Rough figures, taken from calculations and perturbed at random.

The table lists the approximate DFT-HSE06 migration barrier (in all three dimensions) for diffusion of the Ca_Ga-v_Ga complex in zincblende GaP (net charge -4) (remark: The guest and the vacancy have formal charges of one sign, so they may repel, and be kept together only by the definition; The r2SCAN search in 216 sites also met a path whose top is at only about 1.9 eV) as 2.4 eV.
With exchange and correlation described by approximate DFT-r2SCAN, the migration barrier (along [0 0 1]) for diffusion of the S_N-v_N complex in orthorhombic Si₂N₂O (doubly positive) (remark: At the highest saddle the closed shell isn't the lowest electronic state) is 4.39 eV.
Going by approximate DFT-HSE06, the migration barrier (in all three dimensions) for Ru migration by the interstitial mechanism in Si (Fd-3m, diamond-cubic, charge 0, unpaired electrons: 2) (remark: By the program's test, r2SCAN's top is a crossing of two electronic states, and not a smooth saddle) should be 0.9 eV.
According to approximate DFT-r2SCAN, the migration barrier (within the (0 0 1) plane) for boron diffusing interstitially in wurtzite BeO (singly negative) equals about 0.6 eV.
For gold diffusing interstitially in α-quartz SiO₂ (singly positive), the migration barrier (along [0 0 1]) expected from approximate DFT-HSE06 is about 0.26 eV.
For diffusion of the S_Si-v_Si complex in diamond-cubic Si (singly positive, unpaired electrons: 1) (remark: The lowest form's or the saddle's largest moves, in the smaller cell and then in HSE06, add up to over 0.8 Å, so HSE06's value is less sure), approximate DFT-r2SCAN gives the migration barrier (in all three dimensions) as about 2.18 eV.
The value we adopt for the approximate DFT-r2SCAN migration barrier (within the (0 0 1) plane) of diffusion of the Ca_Zn-v_Zn complex in wurtzite ZnO (doubly negative) is about 1.1 eV.
For a system consisting of bromine diffusing interstitially in rutile GeO₂ (singly negative), the approximate DFT-HSE06 migration barrier (in all three dimensions) is about 1.2 eV.
We report the approximate DFT-HSE06 migration barrier (along [0 0 1]) for chromium diffusing interstitially in β-Si₃N₄ (singly positive, unpaired electrons: 5) as about 0.35 eV.
In approximate DFT-HSE06, the migration barrier (within the (1 0 0) plane) associated with arsenic diffusing interstitially in monoclinic HfO₂ (singly negative) is about 1.5 eV.
For molybdenum diffusing interstitially in θ-Al₂O₃ (doubly positive, unpaired electrons: 2), the approximate DFT-HSE06 migration barrier (along [0 1 0]) is 1.21 eV.
Applied to silicon diffusing interstitially in cuprite Cu₂O (net charge 0) (remark: The search reached its limit of time before it had tried every likely hop, so a lower path is likelier than usual; The lowest form's or the saddle's largest moves, in the smaller cell and then in HSE06, add up to over 0.8 Å, so HSE06's value is less sure), approximate DFT-r2SCAN gives the migration barrier (in all three dimensions) as about 2.6 eV.
We consider Cr migration by the interstitial mechanism in GeO2 (P3121, α-quartz, charge +2, unpaired electrons: 4), for which the approximate DFT-HSE06 migration barrier (along [0 0 1]) is 0.43 eV.
The table lists the approximate DFT-HSE06 migration barrier (within the (0 0 1) plane) for Ag migration by the interstitial mechanism in GaN (P63mc, wurtzite, charge +1) as about 0.54 eV.
We consider arsenic diffusing interstitially in 4H-SiC (singly positive, unpaired electrons: 2) (remark: If the spin changes on the way, to 0 unpaired electrons, the barrier in HSE06 could be as low as 3.06 eV), for which the approximate DFT-r2SCAN migration barrier (within the (0 0 1) plane) is 3.56 eV.
